Estimates, from a fitted model

For comparison, Co1.91Ni1.09O4 (Fd-3m) has an ML-estimated bandgap of 1.4 eV. For comparison, Y0.2Ho0.8VO4 has an ML-estimated bandgap of 3.8 eV. For comparison, PH10S3NO3 has an ML-estimated Debye temperature of 261 kelvin. For comparison, Sr3NdIrO6 has an ML-estimated highest optical phonon frequency of 601 cm^-1. For comparison, Pr2As3H5O10 has an ML-estimated atomic volume of 13.23 Å³. For comparison, LiFeTi2O6 has an ML-estimated Debye temperature of 632 kelvin. For comparison, Cd2Ga2Fe has an ML-estimated Debye temperature of 203 kelvin. For comparison, CoSi0.9Ge0.1 has an ML-estimated lattice thermal conductivity κ_L of 2.59 W/(m K). For comparison, NbPF10 has an ML-estimated melting point of 425 K. For comparison, KHoH2Se2O9 has an ML-estimated zero-frequency dielectric constant of 5.9. For comparison, RbAs0.8Sb0.2O2 has an ML-estimated bandgap of 3.4 eV. For comparison, Hf4Sn21Cu10 has an ML-estimated atomic volume of 20.1 Å³. For comparison, SrMgSnS4 has an ML-estimated bandgap of 2.6 eV. For comparison, NaSiAgB3HO8 has an ML-estimated highest optical phonon frequency of 2506 cm^-1. For comparison, Mg2Ca2Fe12O22 has an ML-estimated high-frequency dielectric constant of 3.7. For comparison, Sr3Al2Ge3SO14 has an ML-estimated refractive index n of 1.72.